Surrogate-model predictions for possibly hypothetical materials (not simulated directly).

1. Sr2La3SmHf2O12 (P1): ML-HSE clamped-ion dielectric permittivity ε(∞) 4.0
2. (103) Pt2CeSi2 surface (I4/mmm): ML-r²SCAN meta-GGA (r2SCAN) adsorption energy for *H -0.4 eV
3. C20H16MgN6O10 (P-1): ML-r2SCAN+rVV10 effective mass of a hole (m*h) 13 mₑ
4. Bi (R-3m), isolated Pt impurity: ML-r2SCAN+rVV10 solution energy E_sol (elemental solute reference) 0.7 eV
5. ScGe3 (Fm-3m): ML-r²SCAN estimated band-gap energy 0.0 eV
6. C9H15NO7 (P2_1), Va(O)^{0} center, O-rich conditions: ML-r2SCANh defect formation energy 2.8 eV
7. (210) Ir3Mn surface (Pm-3m): ML-r²SCAN specific surface energy 2.7 J/m^2
8. Na2U3O15V2 (Pm): ML-r²SCAN (remark: without LO-TO splitting) top zone-centre optical mode 1008 cm⁻¹
9. W3Ni2MnRa6O18 (I4/m): ML-HSE estimated band-gap energy 3.2 eV
10. GaCdAgTe3 (Cm): ML-r2SCAN and r2SCAN+rVV10 clamped-ion dielectric permittivity ε(∞) 10
11. a-TaSi (atomic ratio Ta:Si = 12:88, ρ = 2.397 g/cm³): ML-r2SCAN+rVV10 (remark: a learned potential made the glass) formation energy per atom 0.2 eV per atom
12. (0001) ZnNb4ON2 surface (P-6m2): an ML model of the study of adsorption in HSE06+D4 (starting from r2SCAN+rVV10's structures) energy of adsorption of sulfur from D4-corrected HSE06 -3.1 eV